{"formula": "crystalline PtW on amorphous ZrO2", "xc": "ML-r²SCAN", "remark": "a learned potential made the glass; this method failed a lab check", "effective work function [eV]": 4.39}
{"formula": "crystalline IrRu/a-ZrO2 gate stack", "xc": "ML-r²SCAN", "remark": "a learned potential made the glass; this method failed a lab check", "effective work function [eV]": 4.76}
{"formula": "Ga3Bi on amorphous HfSiO4", "xc": "ML-r²SCAN", "remark": "a learned potential made the glass; this method failed a lab check", "effective work function [eV]": 4.28}
{"formula": "ZnZr/a-Al2O3 gate stack", "xc": "ML-r²SCAN", "remark": "a learned potential made the glass; this method failed a lab check", "effective work function [eV]": 3.76}
{"formula": "crystalline Mo3AlN4 on amorphous ZrO2", "xc": "ML-r²SCAN", "remark": "a learned potential made the glass; this method failed a lab check", "effective work function [eV]": 3.73}
{"formula": "PbTa/a-Al2O3 gate stack, interfacial oxygen 2 nm⁻²", "xc": "ML-r²SCAN", "remark": "a learned potential made the glass; this method failed a lab check", "effective work function [eV]": 4.40}
{"formula": "Pd/a-HfSiO4 gate stack", "xc": "ML-r²SCAN", "remark": "a learned potential made the glass; this method failed a lab check", "effective work function [eV]": 5.17}
{"formula": "Ni3Zr on amorphous SiO2", "xc": "ML-r²SCAN", "remark": "a learned potential made the glass; this method failed a lab check", "effective work function [eV]": 4.02}
{"formula": "MoMg/a-ZrO2 gate stack", "xc": "ML-r²SCAN", "remark": "a learned potential made the glass; this method failed a lab check", "effective work function [eV]": 3.57}
{"formula": "TcSi/a-ZrO2 gate stack, interfacial oxygen 4.5 nm⁻²", "xc": "ML-r²SCAN", "remark": "a learned potential made the glass; this method failed a lab check", "effective work function [eV]": 4.45}
{"formula": "Zr3Lu/a-HfO2 gate stack, interfacial oxygen 7 nm⁻²", "xc": "ML-r²SCAN", "remark": "a learned potential made the glass; this method failed a lab check", "effective work function [eV]": 3.39}
{"formula": "crystalline WAlN2/a-HfO2 gate stack", "xc": "ML-r²SCAN", "remark": "a learned potential made the glass; this method failed a lab check", "effective work function [eV]": 4.01}
{"formula": "largely disordered V3Pt/a-ZrO2 gate stack, interfacial oxygen 2 nm⁻²", "xc": "ML-r²SCAN", "remark": "a learned potential made the glass; this method failed a lab check", "effective work function [eV]": 3.92}
{"formula": "ReNb/a-HfSiO4 gate stack", "xc": "ML-r²SCAN", "remark": "a learned potential made the glass; this method failed a lab check", "effective work function [eV]": 4.09}
{"formula": "Mg3Cu/a-HfSiO4 gate stack", "xc": "ML-r²SCAN", "remark": "a learned potential made the glass; this method failed a lab check", "effective work function [eV]": 3.70}
{"formula": "La3Sc/a-Al2O3 gate stack", "xc": "ML-r²SCAN", "remark": "a learned potential made the glass; this method failed a lab check", "effective work function [eV]": 3.42}
{"formula": "largely disordered AlZr/a-ZrO2 gate stack, interfacial oxygen 2 nm⁻²", "xc": "ML-r²SCAN", "remark": "a learned potential made the glass; this method failed a lab check", "effective work function [eV]": 3.62}
{"formula": "Hf3Ca/a-ZrO2 gate stack, interfacial oxygen 4.5 nm⁻²", "xc": "ML-r²SCAN", "remark": "a learned potential made the glass; this method failed a lab check", "effective work function [eV]": 3.50}
{"formula": "GaY/a-Al2O3 gate stack, interfacial oxygen 4.5 nm⁻²", "xc": "ML-r²SCAN", "remark": "a learned potential made the glass; this method failed a lab check", "effective work function [eV]": 3.42}
{"formula": "Y3Ga on amorphous Al2O3 with 4.5 O/nm² between them", "xc": "ML-r²SCAN", "remark": "a learned potential made the glass; this method failed a lab check", "effective work function [eV]": 3.26}
{"formula": "largely disordered Be3Ti on amorphous Al2O3", "xc": "ML-r²SCAN", "remark": "a learned potential made the glass; this method failed a lab check", "effective work function [eV]": 3.81}
{"formula": "BiRu/a-ZrO2 gate stack", "xc": "ML-r²SCAN", "remark": "a learned potential made the glass; this method failed a lab check", "effective work function [eV]": 4.34}
{"formula": "Mg3K on amorphous Al2O3", "xc": "ML-r²SCAN", "remark": "a learned potential made the glass; this method failed a lab check", "effective work function [eV]": 3.28}
{"formula": "BeCu on amorphous ZrO2", "xc": "ML-r²SCAN", "remark": "a learned potential made the glass; this method failed a lab check", "effective work function [eV]": 3.81}